compound	space group	system	method	conduction-band effective mass [m0]
AlZr$_{3}$N$_{5}$	Cmcm	carriers: electrons	ML-HSE06 with spin-orbit coupling where it matters, over all directions	0.53
EuLi$_{4}$F$_{7}$	F222	-	ML-r2SCAN	39
TiSn(NO4)2	P21/m	-	ML-r2SCAN	5.0
Cs$_{3}$C$_{2}$Cl$_{7}$	C2/c	-	ML-r2SCAN+rVV10	2.11
Hg3Y2Te6	R-3m	-	ML-HSE06+SOC	0.200
Sr3Se2F2	C2/m	-	ML-r2SCAN+rVV10	0.56
BaSrGa$_{4}$Se$_{8}$	P2$_{1}$/c	-	ML-r2SCAN	0.41
Zn$_{3}$MnCr$_{8}$O$_{16}$	P-4m2	-	ML-r2SCAN+U	0.90